Output of a DFT surrogate for materials that may not exist

Within ML-r2SCAN with HSE06's shift, Sr34.5Ba15.5O50 glass (remark: a learned potential made the glass; this method failed a lab check) is found to have a predicted optical band gap E_g from the Tauc plot of 3.48 eV. SnGeSbSe glass (atomic ratio Sn:Ge:Sb:Se = 12:17:16:55) was studied in ML-r2SCAN with HSE06's shift (remark: a learned potential made the glass; this method failed a lab check), where its predicted optical band gap E_g from the Tauc plot equals 1.05 eV. Si17.4Na14.9Al10.2O57.5 glass was studied in ML-r2SCAN with HSE06's shift (remark: a learned potential made the glass; this method failed a lab check), where its predicted optical band gap E_g from the Tauc plot equals 5.75 eV. Within ML-r2SCAN with HSE06's shift, amorphous Sb39Se61 (remark: a learned potential made the glass; this method failed a lab check) is found to have a predicted optical band gap E_g from the Tauc plot of 1.37 eV. Within ML-r2SCAN with HSE06's shift, Nb19.1Ti9.3Ta1.5O70.1 glass (remark: a learned potential made the glass; this method failed a lab check) is found to have a predicted optical band gap E_g from the Tauc plot of 4.12 eV. GeSbTe glass (atomic ratio Ge:Sb:Te = 20:14:66) was studied in ML-r2SCAN with HSE06's shift (remark: a learned potential made the glass; this method failed a lab check), where its predicted optical band gap E_g from the Tauc plot equals 0.52 eV. Within ML-r2SCAN with HSE06's shift, FeAsSe glass (atomic ratio Fe:As:Se = 48:10:42) (remark: a learned potential made the glass; this method failed a lab check) is found to have a predicted optical band gap E_g from the Tauc plot of 1.93 eV. Ge23.4Zr5Ta3.3Bi1.3O67 glass was studied in ML-r2SCAN with HSE06's shift (remark: a learned potential made the glass; this method failed a lab check), where its predicted optical band gap E_g from the Tauc plot equals 5.01 eV. Si24.9B8.2Zn2.5O64.5 glass was studied in ML-r2SCAN with HSE06's shift (remark: a learned potential made the glass; this method failed a lab check), where its predicted optical band gap E_g from the Tauc plot equals 6.70 eV. Within ML-r2SCAN with HSE06's shift, Hf22.2Mg11.3Ba5.4O61.1 glass (remark: a learned potential made the glass; this method failed a lab check) is found to have a predicted optical band gap E_g from the Tauc plot of 5.53 eV. Within ML-r2SCAN with HSE06's shift, amorphous Sb25Te14Se61 (remark: a learned potential made the glass; this method failed a lab check) is found to have a predicted optical band gap E_g from the Tauc plot of 1.05 eV. Ti18.8Hf7.6La4.2Ga4.2O65.3 glass was studied in ML-r2SCAN with HSE06's shift (remark: a learned potential made the glass; this method failed a lab check), where its predicted optical band gap E_g from the Tauc plot equals 4.25 eV. SiTe glass (atomic ratio Si:Te = 58:42) was studied in ML-r2SCAN with HSE06's shift (remark: a learned potential made the glass; this method failed a lab check), where its predicted optical band gap E_g from the Tauc plot equals 1.07 eV. Within ML-r2SCAN with HSE06's shift, InGeTe glass (atomic ratio In:Ge:Te = 29:36:35) (remark: a learned potential made the glass; this method failed a lab check) is found to have a predicted optical band gap E_g from the Tauc plot of 0.27 eV. a-Si–Sb–Te (12 at.% Si, 56 at.% Sb and 32 at.% Te) was studied in ML-r2SCAN with HSE06's shift (remark: a learned potential made the glass; this method failed a lab check), where its predicted optical band gap E_g from the Tauc plot equals 0.38 eV. PbYSeS glass (atomic ratio Pb:Y:Se:S = 60:9:11:20) was studied in ML-r2SCAN with HSE06's shift (remark: a learned potential made the glass; this method failed a lab check), where its predicted optical band gap E_g from the Tauc plot equals 1.05 eV.